Ag2Al2PoS3 (C2, No. 5)
functional: ML-r²SCAN
r2SCAN electronic dielectric constant: 6.48